Machine-learning estimates, not calculations

estimated HSE06 run on zircon-type ZrSiO4, V_Si-V_Si pair finished: binding energy of the neutral pair = 1.27 eV